formula; method; remark; work of separation [J/m²]
Na2Se(110) deposited on SnF4(001); ML-r2SCAN+rVV10; this method failed a lab check; 0.57
PbBr2(100) deposited on NaGaTe2(10-14) [R-3m]; ML-r2SCAN+rVV10; this method failed a lab check; 0.33
V3B2(201) deposited on cubic CdSe(100); ML-r2SCAN+rVV10; this method failed a lab check; 2.14
CdSiAs2(110) deposited on NaH(100); ML-r2SCAN+rVV10; this method failed a lab check; 0.44
Ni3B(010) deposited on CoF2(101); ML-r2SCAN+rVV10; this method failed a lab check; 1.63
P63/mmc Cr2AlC(10-10) on Fm-3m TaC(100); ML-r2SCAN+rVV10; this method failed a lab check; 1.81
PbClF(001) deposited on CuInSe2(110); ML-r2SCAN+rVV10; this method failed a lab check; 0.31
Ru7B3(11-20) deposited on Bi2Te3(0001); ML-r2SCAN+rVV10; this method failed a lab check; 2.15
P4/nmm BiOI(001) on R-3m CuRhO2(01-12); ML-r2SCAN+rVV10; this method failed a lab check; 0.47
Ir4Si5(001) deposited on LaPd3(100), lattice match 2; ML-r2SCAN+rVV10; this method failed a lab check; 3.77
ThOS(001) deposited on RbDyO2(10-11); ML-r2SCAN+rVV10; this method failed a lab check; 0.49
SrO(100) deposited on Rb2SnCl6(100); ML-r2SCAN+rVV10; this method failed a lab check; 0.21